* AlₓGa₁₋ₓAs (x = 0.75)/GaAs heterojunction on Al₀.₀₆₂₅Ga₀.₉₃₇₅As₀.₄₃₇₅P₀.₅₆₂₅(001): ML-HSE06 + spin-orbit coupling (remark: this method failed a lab check) CBO (second layer − the first layer) 0.09 eV
* ZnSe₁₋ₓTeₓ (x = 0.0625)/InₓGa₁₋ₓP (x = 0.3125) heterojunction on Ge(110): ML-HSE06 + spin-orbit coupling (remark: this method failed a lab check) CBO (second layer − the first layer) 0.11 eV